crystalline Ti₃TaC₄/ZrO₂ gate stack; ML-DFT-r2SCAN (remark: a learned potential made the glass); ideal work of separation with unrelaxed surfaces: 1.71 J m⁻²
As₂NaS₅SbSe₂ (P3₂, no. 145), sodium interstitial (Naᵢ); ML-DFT-HSE06 (remark: further charges may be stable); E(+1/0) - E_VBM: 1.71 eV
Rh(O) alloy at 600 K; ML-DFT-r2SCAN; free energy change per solute atom on segregation from the bulk to grain boundaries: -1.18 eV
NiSrTi₂ (Amm2, no. 38); ML-DFT-r2SCAN; plasma frequency ωp: 2.30 eV
Hf₃PdRh₂ (P3, no. 143), (022̄1) surface; ML-DFT-r2SCAN; WF: 3.94 eV
Hf₈Pt (I4/mmm, no. 139); ML-DFT-r2SCAN; enthalpy of formation: -0.19 eV per atom
N₇Sc₂V₆ (Fm3̄m, no. 225); ML-DFT-r2SCAN; enthalpy of formation: -1.46 eV per atom
Ag₃NO₇Sc₂ (P2₁2₁2₁, no. 19), (011) surface; ML-r2SCAN+U; ionization potential (IP): 5.60 eV
non-crystalline Si-Hf-Ta-Ga-O (cation ratio Si:Hf:Ta:Ga = 41:30:23:6); ML-r2SCAN with HSE06's shift (remark: a learned potential made the glass; this method failed a lab check); estimated E_Tauc: 5.21 eV
MoTe₂(0001) [P6₃/mmc] with a CsBr(110) [Pm3̄m] overlayer, fit 2; ML-r2SCAN+rVV10 with HSE06 band edges; VBM of the film relative to the substrate: -1.26 eV
CeLa₂N₃ (C2/c, no. 15), pair of Ce_La and La_Ce antisite defects, charge: 0; ML-DFT-r2SCAN; formation energy of a pair of neighbouring anti-site defects: -0.12 eV
O₁₂P₄Ti (C2/c, no. 15); ML-r2SCAN+rVV10; compression modulus: 43.6 GPa
Be₂H₅K (C2, no. 5), (111̄) surface; ML-DFT-r2SCAN; E_surf: 0.31 J m⁻²
Bi(011̄2) [R3̄m] deposited on AuSn₄(001) [Ccce]; ML-r2SCAN+rVV10 (remark: this method failed a lab check); work of interfacial separation: 0.71 J m⁻²
AlCu₂InS₄ (I4̄2m, no. 121), tin on the indium site (Sn_In); ML-DFT-HSE06 (remark: further charges may be stable); E(0/−1) - E_VBM: 1.43 eV
Sr4W3S7 (P63/m), (10-12) surface, from the bulk band edges; ML-DFT-r2SCAN; ionization potential (IP): 3.37 eV